Estimates from a network trained on simulations for possibly hypothetical materials (not calculations):

Formula & Space group & System & Method & Remark & Result \\
\hline
Ag$_{3}$N$_{5}$O$_{6}$ & Cmc2$_{1}$ & (110) facet & ML-r²SCAN & - & ionization potential 5.85 eV \\
BaPtZn2Ge & I4mm & (110) surface & ML-RPBE & - & adsorption energy of S by RPBE -1.44 eV \\
largely disordered TaZn gate on amorphous HfO$_{2}$, interfacial oxygen 4.5 nm⁻² & - & - & ML-r²SCAN & a learned potential made the glass & unrelaxed work of separation 3.28 J/m² \\
Zr(0001) coating on N-terminated Ta$_{2}$N(0001) & - & - & ML-r²SCAN+rVV10 & this method failed a lab check & work of separation 5.10 J/m² \\
InGaAs (In content 25%)–AlPSb (Sb content 81.25%) heterointerface, (110) orientation, at the in-plane lattice constant of GaAs & - & - & ML-HSE06 + spin-orbit coupling & this method failed a lab check & hole barrier from the first layer into the second -0.43 eV \\
ZrCr$_{3}$ intermetallic & Pm-3m & single Cr ↔ Zr site swap, charge: 0 & ML-r²SCAN & - & energy to exchange two nearby atoms 0.61 eV \\
InNb$_{2}$F$_{12}$ (indium niobium fluoride) & P-1 & - & ML-r²SCAN+U+rVV10 & without LO-TO splitting & highest zone-center phonon frequency 701 cm⁻¹ \\
HfTaAlC & P-6m2 & - & ML-HSE06 & - & estimated band gap 0.00 eV \\